Learned estimates of DFT results for known or invented materials (not first-principles results):

MgB2Se4 [I-4]; ML-r2SCAN and r2SCAN+rVV10; electronic contribution to the dielectric constant 6.22
Sb2OF8 [P2/c]; ML-DFT-r2SCAN; r2SCAN high-frequency relative permittivity 2.27
Fe4Cu2Mo3Pd2O17 [I41/amd]; ML-DFT-HSE06; electronic contribution to the dielectric constant 5.64
ErFeW2O8 [P-1]; ML-r2SCAN+U and HSE06; electronic contribution to the dielectric constant 5.01